Estimates, from a fitted model

# ML-estimated Debye temperature θ_D [K]; ML-estimated bulk modulus [GPa]; ML-estimated volume per atom [Å³/atom]; ML-estimated rigidity modulus [GPa]
Fe<sub>3</sub>Si<sub>2</sub>Y is 498, 146, 14.3, 85
Rh0.7Ru0.3 is 505, 281, 13.6, 161
Cu<sub>2</sub>BaGeAs<sub>2</sub>S<sub>7</sub> is 254, 38.2, 22, 20.2
La<sub>0.81</sub>Er<sub>0.19</sub>Cr<sub>2</sub> is 234, 75, 19.3, 24.8
Li<sub>0.88</sub>Nb<sub>3</sub>O<sub>1.4</sub>N<sub>2.6</sub> is 452, 216, 10.8, 120
Fe0.846Ni0.094O is 465, 164, 10.1, 53
ZrCuBiSe is 208, 74, 22, 31.1
La2Pr2C3 is 220, 60, 23, 23.9
GaYNa<sub>2</sub>Si<sub>4</sub>O<sub>12</sub> is 535, 81, 12.7, 43.9
Sr<sub>8</sub>Ga<sub>10.2</sub>Si<sub>35.8</sub> is 391, 75, 20, 41.6
CaSi<sub>2</sub>Ru<sub>2</sub> is 377, 120, 16.9, 66
Zr2N3 is 605, 222, 11.0, 134
NbTeO is 222, 54, 19.7, 29.5
KFeAs [P4/nmm] is 243, 35.4, 23, 20.5
K<sub>4</sub>Na<sub>9</sub>O<sub>3</sub> [No. 197] is 212, 11.9, 33, 4.89
Cu<sub>2</sub>CaSb<sub>2</sub> is 234, 66, 21, 20.5
Al<sub>3</sub>CuLa is 415, 80, 19.8, 52
Fe0.47Ni0.53Sb2S4 is 246, 40.1, 21, 21.0
Tc1.98Re0.02O7 is 231, 19.6, 14.8, 12.5
SnTi<sub>3</sub>N is 350, 152, 14.8, 66
Ru<sub>3</sub>FeSi<sub>4</sub> is 523, 207, 12.4, 106
Zn<sub>7</sub>Cu<sub>10</sub> is 315, 118, 12.7, 39.9
Ta<sub>0.63</sub>Hf<sub>0.37</sub> is 177, 140, 19.8, 41.1
PtRhY<sub>2</sub> is 227, 115, 21, 33.5